Surrogate-model predictions

crystal & functional & remark & W_sep [J/m2] \\
\hline
film of Au (001) on TiSi-terminated Ti₅Si₃ (101̄1) (Mn5Si3 structure) & ML-estimated r²SCAN+rVV10 & this method has passed no lab check, and failed one on pairs that react & 3.16 \\
Pm-3m LaPd3(110) on P4/mmm TiAl(110) & ML-estimated r²SCAN+rVV10 & - & 3.56 \\
Pbam Ru₅Si₃ (100)/R3m KBrO₃ (112̄0) stack & ML-estimated r²SCAN+rVV10 & this method failed a lab check: work of separation & 3.62 \\
P6/mmm SrPd5(0001) on Pbcn Mo2C(010) & ML-estimated r²SCAN+rVV10 & - & 4.1 \\
Fm-3m LaMg3(100) on P63/mcm Hf5Si3(10-10) & ML-estimated r²SCAN+rVV10 & - & 2.46 \\
F4̄3m AlAs (100)/I4̄2d ZnSiAs₂ (100) stack & ML-estimated r²SCAN+rVV10 & - & 1.92 \\
P4₂/n Zr₃Si (110)/P6₃mc GaN (112̄0) stack & ML-estimated r²SCAN+rVV10 & this method failed a lab check: work of separation & 3.51 \\
F-43m ErAuSn(110) on P4/nmm SmSF(001) & ML-estimated r²SCAN+rVV10 & - & 1.37 \\
P-3m1 TiTe2(0001) on R-3m Ba3V2O8(0001) & ML-estimated r²SCAN+rVV10 & this method failed a lab check: work of separation & 0.26 \\
film of Na (110) on Ta-terminated Ta₂B (001) (CuAl2 structure) & ML-estimated r²SCAN+rVV10 & this method has passed no lab check, and failed one on pairs that react & 1.43 \\
film of Ag (111) on WSi-terminated W₅Si₃ (110) (W5Si3 structure) & ML-estimated r²SCAN+rVV10 & this method has passed no lab check, and failed one on pairs that react & 2.81 \\
Fd3̄m LaRh₂ (111)/Pm3̄m MgPd (100) stack & ML-estimated r²SCAN+rVV10 & - & 2.71 \\
Cmcm Hf₃AlN (001)/I4̄ Ti₃Ge (101) stack & ML-estimated r²SCAN+rVV10 & - & 3.72 \\
Pm3̄m LaSn₃ (100)/Pnma SrY₂O₄ (001) stack & ML-estimated r²SCAN+rVV10 & this method failed a lab check: work of separation & 1.18 \\
Pmn2₁ Ag₃PS₄ (100)/Pm3̄m CsPbF₃ (100) stack & ML-estimated r²SCAN+rVV10 & - & 0.5 \\
P63/mmc Zn(0001) on R-3m RbLuSe2(10-14) & ML-estimated r²SCAN+rVV10 & this method failed a lab check: work of separation & 0.49 \\